Neural-network predictions for possibly hypothetical materials (not first-principles results):

Calculations on non-crystalline Se₉₀Tb₁₀ with ML-r2SCAN+rVV10 (remark: a learned potential made the glass) yield a ρ of 4.60 g/cc. With ML-r²SCAN, we obtain for intermetallic NbV₄Mn₅ (P4/mmm) (remark: without LO-TO splitting) a highest Γ-point phonon frequency of 317 cm^-1. Calculations on the (110) surface plane of scandium palladium germanide (Sc₂PdGe) (Fm3̄m) with ML-r²SCAN yield an E_vac − E_F of 3.67 eV. With ML-r²SCAN, we obtain for IrSn2 on 4H-SiC(0001) an energy per unit interface area of 1.56 J/m2.